Surrogate-model predictions

We ran surrogate HSE06 on the Cr–vacancy complex (Cr$_{\mathrm{i}}$–V$_{\mathrm{O}}$) in baddeleyite-type HfO$_{2}$ (remark: shallow levels aren't counted) and found that its (3+/2+) defect level above the top of the valence band is 2.84 eV.
We ran ML-estimated HSE06 on the N–Cl complex (N$_{\mathrm{i}}$–Cl$_{\mathrm{O}}$) in monoclinic Ga$_{2}$O$_{3}$ (remark: shallow levels aren't counted) and found that its (2+/0) defect level above the top of the valence band is 1.92 eV.
When the W–F complex (W$_{\mathrm{Ga}}$–F$_{\mathrm{O}}$) in Ga1 In1 O4 Zn1 [P2/m] (atomically ordered alloy) is calculated with ML-estimated HSE06 (remark: shallow levels aren't counted), the (3+/2+) defect level above the top of the valence band is 2.19 eV.
When the H–Fe complex (H$_{\mathrm{i}}$–Fe$_{\mathrm{Al}}$) in α-Al$_{2}$O$_{3}$ is calculated with surrogate HSE06, the pairing energy (energy cost of separating the pair) for n-type limit, E$_{F}$ = E$_{c}$ is -0.2 eV.
We ran estimated HSE06 on N on C's site next to Pt on Si's site in 3C-SiC [F-43m] (remark: shallow levels aren't counted) and found that its (1+/0) defect level above the top of the valence band is 0.5 eV.
We ran ML-HSE06 on I on O's site next to Nb on Zn's site in wurtzite ZnO [P63mc] (remark: shallow levels aren't counted) and found that its (4+/3+) defect level below the bottom of the conduction band is 1.43 eV.
We ran ML-predicted HSE06 on the Sr–Na complex (Sr$_{\mathrm{Zr}}$–Na$_{\mathrm{Zr}}$) in monoclinic ZrO$_{2}$ [P2$_{1}$/c] and found that its pairing energy (energy cost of separating the pair) for n-type limit, E$_{F}$ = E$_{c}$ is -0.88 eV.
When the Si–Li complex (Si$_{\mathrm{B}}$–Li$_{\mathrm{B}}$) in h-BN is calculated with estimated HSE06 (remark: shallow levels aren't counted), the (0/1-) defect level below the bottom of the conduction band is 3.68 eV.
When Be on Cu's site next to C on Cu's site in Cu2O [Pn-3m] is calculated with ML-estimated HSE06, the pairing energy (energy cost of separating the pair) for Be$_{\mathrm{Cu}}^{1+}$ + C$_{\mathrm{Cu}}^{1+}$ → (Be$_{\mathrm{Cu}}$–C$_{\mathrm{Cu}}$)$^{2+}$ is 0.12 eV.
When the Se–Sb complex (Se$_{\mathrm{Ge}}$–Sb$_{\mathrm{Ge}}$) in diamond-cubic Ge [Fd$\bar{3}$m] is calculated with surrogate HSE06 (remark: shallow levels aren't counted), the (3+/2+) defect level below the bottom of the conduction band is 0.58 eV.
When Ag on Si's site next to Ti on Si's site in diamond cubic Si [Fd-3m] is calculated with surrogate HSE06, the pairing energy (energy cost of separating the pair) for Ag$_{\mathrm{Si}}^{1-}$ + Ti$_{\mathrm{Si}}^{0}$ → (Ag$_{\mathrm{Si}}$–Ti$_{\mathrm{Si}}$)$^{1-}$ is 0.8 eV.
When Na on Hf's site next to interstitial K in HfZrO4 [Pc] (an ordered alloy) is calculated with ML-estimated HSE06, the pairing energy (energy cost of separating the pair) for Na$_{\mathrm{Hf}}^{0}$ + K$_{\mathrm{i}}^{1+}$ → (Na$_{\mathrm{Hf}}$–K$_{\mathrm{i}}$)$^{1+}$ is 0.61 eV.
We ran surrogate HSE06 on Mo on Hf's site next to a vacancy of O in HfSiO4 [I41/amd] and found that its pairing energy (energy cost of separating the pair) for E$_{F}$ = E$_{v}$ + E$_{g}$/2 is 0.9 eV.
We ran surrogate HSE06 on P on O's site next to interstitial K in α-quartz SiO2 [P3221] and found that its pairing energy (energy cost of separating the pair) for n-type limit, E$_{F}$ = E$_{c}$ is 0.2 eV.